cubic NaF(100)/tetragonal CsN3(112) interface
functional: ML-r²SCAN+rVV10 with HSE06 band edges
valence band offset of the film with respect to the substrate: -2.70 eV